ML estimates for real and hypothetical materials (not first-principles results):

When orthorhombic Li$_2$IBr·2H$_2$O (space group Pmm2) is calculated with ML-HSE06 (remark: without LO-TO splitting), the top zone-centre optical mode is 3668 cm^-1.
When triclinic NiO$_3$Te (space group P-1) is calculated with ML-r2SCAN (remark: without LO-TO splitting), the top zone-centre optical mode is 748 cm^-1.
When MgTi3N4 (space group Cmmm) is calculated with ML-r2SCAN (remark: without LO-TO splitting), the top zone-centre optical mode is 662 cm^-1.
We ran ML-r2SCAN on rhombohedral AlF$_6$Tl$_3$ (space group R-3) (remark: without LO-TO splitting) and found that its top zone-centre optical mode is 578 cm^-1.
We ran ML-r2SCAN+rVV10 on hexagonal CuS$_4$Tl$_2$V (space group P6$_3$) (remark: without LO-TO splitting) and found that its top zone-centre optical mode is 487 cm^-1.
We ran ML-r2SCAN on monoclinic AgO$_3$V (space group C2/c) (remark: without LO-TO splitting) and found that its top zone-centre optical mode is 933 cm^-1.
When Ca2Pt3Si (space group R-3m) is calculated with ML-r2SCAN (remark: without LO-TO splitting), the top zone-centre optical mode is 316 cm^-1.
We ran ML-r2SCAN on tetragonal K$_2$O$_{10}$Ti$_3$Y$_2$ (space group I4/mmm) (remark: without LO-TO splitting) and found that its top zone-centre optical mode is 879 cm^-1.
When BeCdSn2P4 (space group I-4) is calculated with ML-r2SCAN (remark: without LO-TO splitting), the top zone-centre optical mode is 507 cm^-1.
We ran ML-r2SCAN on triclinic AlNaSn$_5$ (space group P1) (remark: without LO-TO splitting) and found that its top zone-centre optical mode is 269 cm^-1.
When monoclinic AlGe$_2$LiSe$_4$ (space group P2$_1$/c) is calculated with ML-r2SCAN (remark: without LO-TO splitting), the top zone-centre optical mode is 397 cm^-1.
We ran ML-r2SCAN+rVV10 on rhombohedral BaBi$_2$Se$_4$ (space group R-3m) (remark: without LO-TO splitting) and found that its top zone-centre optical mode is 177 cm^-1.
We ran ML-r2SCANh on Sc2SiO5 (space group P21/c) (remark: without LO-TO splitting) and found that its top zone-centre optical mode is 1045 cm^-1.
We ran ML-r2SCAN on cubic C$_4$Mg$_2$Na$_6$O$_{16}$Se (space group Fd-3) (remark: without LO-TO splitting) and found that its top zone-centre optical mode is 1480 cm^-1.
We ran ML-r2SCAN on monoclinic Mg$_2$O$_{20}$Sr$_5$Ta$_4$Y$_2$ (space group C2/c) (remark: without LO-TO splitting) and found that its top zone-centre optical mode is 842 cm^-1.
We ran ML-r2SCAN on trigonal Hf$_3$K$_2$Se$_6$ (space group P-31m) (remark: without LO-TO splitting) and found that its top zone-centre optical mode is 230 cm^-1.
We ran ML-r2SCAN+U on orthorhombic MgMn$_3$O$_8$ (space group Iba2) (remark: without LO-TO splitting) and found that its top zone-centre optical mode is 781 cm^-1.
We ran ML-r2SCAN on Li3RaP2 (space group C2/m) (remark: without LO-TO splitting) and found that its top zone-centre optical mode is 458 cm^-1.
We ran ML-r2SCAN on monoclinic B$_2$MgO$_6$Sr$_2$ (space group C2/m) (remark: without LO-TO splitting) and found that its top zone-centre optical mode is 1266 cm^-1.
When Zr2GeSi (space group P21/m) is calculated with ML-r2SCAN (remark: without LO-TO splitting), the top zone-centre optical mode is 376 cm^-1.
We ran ML-r2SCAN+U on TmCrCoF6 (space group P312) (remark: without LO-TO splitting) and found that its top zone-centre optical mode is 512 cm^-1.
When Cs2H2As2O7 (space group C2/c) is calculated with ML-r2SCAN (remark: without LO-TO splitting), the top zone-centre optical mode is 2793 cm^-1.
We ran ML-r2SCAN+rVV10 on tetragonal BeMg$_4$Se$_5$ (space group I-4) (remark: without LO-TO splitting) and found that its top zone-centre optical mode is 417 cm^-1.
We ran ML-r2SCAN0 on monoclinic In$_3$O$_8$Rb$_2$ (space group P2$_1$/m) (remark: without LO-TO splitting) and found that its top zone-centre optical mode is 994 cm^-1.